Formula & Method & Remark & Average cation coordination number \\
\hline
amorphous hafnium silicon oxynitride (Si/(Hf+Si) = 0.49, N/(N+O) = 0.35) & ML-r2SCAN+rVV10 & a learned potential made the glass & 5.00 \\